CdAu$_5$Zn$_2$ (space group Immm) was studied in ML-DFT (r2SCAN), where its solar absorptance α$_s$ (opaque) equals 21 %.
Within ML-DFT (r2SCAN), Sc$_3$Nb$_2$PtO$_{11}$ (space group P$\bar{1}$) (calculated at 300 K) is found to have a Λ$_{median}$ of heat-carrying phonons of 29 nm.
Nd3Ga5ZrO14 (space group P321) was studied in ML-hybrid DFT (HSE06), where its index of refraction equals 1.9.
glassy ZrO$_2$-Al$_2$O$_3$ (molar ratio 87.6:12.4) was studied in ML-r2SCAN+rVV10 (remark: a learned potential made the glass), where its average bond distance equals 2.08 Å.
Within ML-DFT (r2SCAN), AgRb$_5$Bi (space group P4/mmm) is found to have a luminous transmittance T$_{lum}$ for a 10 nm thin film of 63 %.
La$_4$Cu$_3$Au (space group Pmm2) was studied in ML-DFT (r2SCAN), where its Poisson's ratio (μ) equals 0.41.
Within ML-r2SCAN+rVV10, R-3m NaScO2(0001) on Cmc21 Mg2PN3(100) is found to have an interfacial dipole of -2.5 eV.
Within ML-r2SCAN+rVV10, AlSb(100) deposited on Sc$_4$C$_3$(110) is found to have a shortest nearest-neighbor distance across the interface of 2.0 Å.